Rough figures, taken from calculations and perturbed at random

We ran approximate DFT-r2SCAN on K hopping between interstitial positions in zinc blende gallium phosphide (space group F-43m, No. 216) (q = +1) and found that its migration barrier (in all three dimensions) is 1.3 eV.